A fitted model's guesses for materials that may not exist.

Calculations on hexagonal Pr(0001) deposited on α-SeO$_2$(100) with ML-r2SCAN+rVV10 (remark: this method failed a lab check) yield a work of separation of 5.97 J/m².

Calculations on tetragonal CoGa$_3$(100) deposited on hexagonal MoS$_2$(0001) with ML-r2SCAN+rVV10 (remark: this method failed a lab check) yield a work of separation of 0.65 J/m².

With ML-r2SCAN+rVV10, we obtain for orthorhombic Zr$_3$AlN(001) deposited on orthorhombic P(010) (remark: this method failed a lab check) a work of separation of 2.13 J/m².

With ML-r2SCAN+rVV10, we obtain for Fdd2 Ba3P4(010) on P-3m1 Ge2Sb2Te5(0001) (remark: this method failed a lab check) a work of separation of 0.47 J/m².

Calculations on rhombohedral ZnTiO$_3$(0001) deposited on orthorhombic Ru$_4$Si$_3$(001) with ML-r2SCAN+rVV10 (remark: this method failed a lab check) yield a work of separation of 1.58 J/m².

Calculations on Pm-3n Mo3Si(100) on Fddd TiSi2(010) with ML-r2SCAN+rVV10 (remark: this method failed a lab check) yield a work of separation of 4.09 J/m².

With ML-r2SCAN+rVV10, we obtain for rock-salt LiF(100) deposited on tetragonal ZnGa$_2$Te$_4$(001) (remark: this method failed a lab check) a work of separation of 0.30 J/m².

With ML-r2SCAN+rVV10, we obtain for cubic ZrO$_2$(110) deposited on tetragonal ZrAl$_3$(101) (remark: this method failed a lab check) a work of separation of 1.87 J/m².

Calculations on Pm-3n V3Si(100) on P42/mnm SnO2(101) with ML-r2SCAN+rVV10 (remark: this method failed a lab check) yield a work of separation of 4.26 J/m².

Calculations on rhombohedral CaPtF$_6$(01-12) deposited on trigonal SrZn$_2$As$_2$(10-11), fit 3 with ML-r2SCAN+rVV10 (remark: this method failed a lab check) yield a work of separation of 0.62 J/m².

Calculations on hexagonal AuSn(0001) deposited on tetragonal MoO$_2$(101) with ML-r2SCAN+rVV10 (remark: this method failed a lab check) yield a work of separation of 1.38 J/m².

Calculations on cubic SrO(100) deposited on monoclinic Li$_3$TaO$_4$(001) with ML-r2SCAN+rVV10 (remark: this method failed a lab check) yield a work of separation of 1.13 J/m².

Calculations on δ-ZnCl$_2$(110) deposited on cubic Na$_2$Se(111) with ML-r2SCAN+rVV10 (remark: this method failed a lab check) yield a work of separation of 0.51 J/m².

Calculations on β-KBiS$_2$(10-11) deposited on rhombohedral Al$_2$O$_3$(01-12), fit 2 with ML-r2SCAN+rVV10 (remark: this method failed a lab check) yield a work of separation of 0.56 J/m².

Calculations on cubic RbH(100) deposited on tetragonal ZrAl$_3$(001) with ML-r2SCAN+rVV10 (remark: this method failed a lab check) yield a work of separation of 0.84 J/m².

With ML-r2SCAN+rVV10, we obtain for tetragonal TiAl(110) deposited on monoclinic LaNbO$_4$(110) (remark: this method failed a lab check) a work of separation of 1.17 J/m².

With ML-r2SCAN+rVV10, we obtain for rock-salt LiF(100) deposited on orthorhombic GeSe(100) (remark: this method failed a lab check) a work of separation of 0.27 J/m².

Calculations on fcc Au(110) deposited on tetragonal InGaAs$_2$(100) [zincblende (110)], fit 2 with ML-r2SCAN+rVV10 (remark: this method failed a lab check) yield a work of separation of 1.46 J/m².

Calculations on monoclinic MoO$_2$(10-1) deposited on hexagonal NdGa$_2$(0001) with ML-r2SCAN+rVV10 (remark: this method failed a lab check) yield a work of separation of 2.90 J/m².

Calculations on cubic ZrRh$_3$(100) deposited on fcc Au(111) with ML-r2SCAN+rVV10 (remark: this method failed a lab check) yield a work of separation of 3.54 J/m².

With ML-r2SCAN+rVV10, we obtain for Fm-3m TiN(100) on Fd-3m Si(110) (remark: this method failed a lab check) a work of separation of 1.41 J/m².

Calculations on hexagonal BaAgP(10-12) deposited on orthorhombic AlO$_2$H(100) with ML-r2SCAN+rVV10 (remark: this method failed a lab check) yield a work of separation of 0.61 J/m².

Calculations on cubic NaBr(110) deposited on orthorhombic BiInO$_3$(100) with ML-r2SCAN+rVV10 (remark: this method failed a lab check) yield a work of separation of 0.71 J/m².

With ML-r2SCAN+rVV10, we obtain for antiperovskite Sr$_3$BiN(110) deposited on hexagonal Mg(10-11), fit 3 (remark: this method failed a lab check) a work of separation of 0.69 J/m².